Within ML-DD-RSH-CAM, $\mathrm{C_{O}}$ in copper indium tungsten oxide CuInW$_{2}$O$_{8}$ (#15) (remark: further charges may be stable) is found to have an acceptor level (0/1-) below E$_{c}$ of 1.50 eV.
Within ML-HSE06 hybrid DFT, $\mathrm{Al_{Sn}}$ in Cs$_{2}$PbSn intermetallic (#73) (remark: further charges may be stable) is found to have an acceptor level (0/1-) below E$_{c}$ of 0.38 eV.
Within ML-HSE06 hybrid DFT, $\mathrm{Sc_{Hf}}$ in hafnium(IV) selenide (HfSe$_{2}$) (#164) (remark: further charges may be stable) is found to have an acceptor level (0/1-) below E$_{c}$ of 1.16 eV.
As on Se's site in Na2PtSe2 (Cmc21) was studied in ML-r2SCAN with HSE06 band edges (remark: further charges may be stable), where its acceptor level (0/1-) below E$_{c}$ equals 0.74 eV.
$\mathrm{C_{P}}$ in RhSbP (#14) was studied in ML-r2SCAN with HSE06 band edges (remark: further charges may be stable), where its acceptor level (0/1-) below E$_{c}$ equals 0.70 eV.
A sulfur vacancy (V_S) in monoclinic Ag₂MgSiTe₃S (Cm) was studied in ML-DD-RSH-CAM (remark: further charges may be stable), where its acceptor level (0/1-) below E$_{c}$ equals 0.37 eV.
$\mathrm{Nb_{Zr}}$ in hafnium zirconium oxide HfZr$_{3}$O$_{8}$ (#121) was studied in ML-r2SCAN with HSE06 band edges (remark: further charges may be stable), where its acceptor level (0/1-) below E$_{c}$ equals 1.41 eV.
Within ML-r2SCAN with HSE06 band edges, $\mathrm{As_{O}}$ in Bi$_{2}$S$_{6}$O$_{21}$ (#2) (remark: further charges may be stable) is found to have an acceptor level (0/1-) below E$_{c}$ of 2.92 eV.
N on Se's site in Sb2Te2Se (R-3m) was studied in ML-r2SCAN+rVV10 with HSE06 band edges (remark: further charges may be stable), where its acceptor level (0/1-) below E$_{c}$ equals 0.36 eV.
Ru on Ir's site in Sr2IrSe4 (Ama2) was studied in ML-HSE06 hybrid DFT (remark: further charges may be stable), where its acceptor level (0/1-) below E$_{c}$ equals 0.46 eV.
P on Si's site in SiS2 (P21/c) was studied in ML-r2SCAN with HSE06 band edges (remark: further charges may be stable), where its acceptor level (0/1-) below E$_{c}$ equals 1.35 eV.
Within ML-HSE06 hybrid DFT, $\mathrm{Cr_{Sn}}$ in orthorhombic calcium tin oxide (remark: further charges may be stable) is found to have an acceptor level (0/1-) below E$_{c}$ of 1.92 eV.